ML estimates for possibly hypothetical materials.

[ML-HSE06] KVO3 [Cm], Li interstitial (Li_{i}) (remark: further charges may be stable): transition level above valence band (+1/0) = 3.1 eV
[ML-HSE06] Mg3N2 [Ia-3], Pm on Mg's site (remark: further charges may be stable; 4f levels left out): transition level above valence band (+1/0) = 2.7 eV
[ML-HSE06] BeS [F-43m], Al on Be's site (remark: further charges may be stable): transition level above valence band (+1/0) = 4.0 eV
[ML-r²SCAN+rVV10 with HSE06 band edges] Cu2HgSiTe3S [Cm], Pm dopant on a Cu site (Pm_{Cu}) (remark: further charges may be stable; 4f levels left out): transition level above valence band (+1/0) = 0.7 eV
[ML-r²SCAN with HSE06 band edges] Ag2CdGeSe4 [I-42m], H interstitial (H_{i}) (remark: further charges may be stable): transition level above valence band (+1/0) = 0.8 eV
[ML-HSE06] ordered BeSnAs0.5P1.5 [C2], vanadium dopant on a Be site (remark: further charges may be stable): transition level above valence band (+1/0) = 0.9 eV
[ML-HSE06] Tl6Si2O7 [P3], O-site vacancy (V_{O}) (remark: further charges may be stable): transition level above valence band (+1/0) = 1.1 eV
[ML-DD-RSH-CAM] Na2InGaS4 [P1], F on S's site (remark: further charges may be stable): transition level above valence band (+1/0) = 3.0 eV
[ML-HSE06] Cu3In2GaSe6 [C2], Zn dopant on a Cu site (Zn_{Cu}) (remark: further charges may be stable): transition level above valence band (+1/0) = 0.9 eV
[ML-DD-RSH-CAM] SrSnO3 [Pnma], O vacancy (remark: further charges may be stable): transition level above valence band (+1/0) = 3.8 eV
[ML-HSE06] ordered Hg0.75Cd0.25S [I-42m], Sr dopant on a Hg site (Sr_{Hg}) (remark: further charges may be stable): transition level above valence band (+1/0) = 0.0 eV
[ML-HSE06] ordered PbZr0.2Ti0.8Se3 [Cmm2], Se-site vacancy (V_{Se}) (remark: further charges may be stable): transition level above valence band (+1/0) = 1.1 eV
[ML-r²SCAN+rVV10 with HSE06 band edges] ordered CdTe0.25Se0.5S0.25 [I-42m], In dopant on a Cd site (In_{Cd}) (remark: further charges may be stable): transition level above valence band (+1/0) = 1.5 eV
[ML-r²SCAN with HSE06 band edges] AlPaO4 [C2/m], H interstitial (H_{i}) (remark: further charges may be stable): transition level above valence band (+1/0) = 3.5 eV
[ML-r²SCAN with HSE06 band edges] Sr5Ac2CuO9 [P2_1/m], O self-interstitial (O_{i}) (remark: further charges may be stable): transition level above valence band (+1/0) = 0.5 eV
[ML-r²SCAN+rVV10 with HSE06 band edges] Zr3Sn2S8 [C2/m], Zr on the Sn site (Zr_{Sn}) (remark: further charges may be stable): transition level above valence band (+1/0) = 1.2 eV
[ML-HSE06] Mg2V2O7 [C2/c], F dopant on an O site (F_{O}) (remark: further charges may be stable): transition level above valence band (+1/0) = 2.6 eV
[ML-r²SCAN with HSE06 band edges] K3VO3S [P2_1/m], H interstitial (H_{i}) (remark: further charges may be stable): transition level above valence band (+1/0) = 2.6 eV
[ML-r²SCAN with HSE06 band edges] Ra2ZnF6 [I4/mmm], O dopant on a F site (O_{F}) (remark: further charges may be stable): transition level above valence band (+1/0) = 0.8 eV
[ML-HSE06] Sm3SbO7 [Cmcm], Sb self-interstitial (Sb_{i}) (remark: further charges may be stable; 4f levels left out): transition level above valence band (+1/0) = 3.7 eV
[ML-DD-RSH-CAM] Al2GeO5 [Pnma], Al on the Ge site (Al_{Ge}) (remark: further charges may be stable): transition level above valence band (+1/0) = 1.5 eV
[ML-HSE06] ZrS3 [Cmcm], Cl on S's site (remark: further charges may be stable): transition level above valence band (+1/0) = 1.7 eV
[ML-r²SCAN+rVV10 with HSE06 band edges] Cs2K2OBr2 [I4/mmm], O-site vacancy (V_{O}) (remark: further charges may be stable): transition level above valence band (+1/0) = 2.2 eV
[ML-HSE06] AlN [P63mc], Al on N's site (remark: further charges may be stable): transition level above valence band (+1/0) = 3.7 eV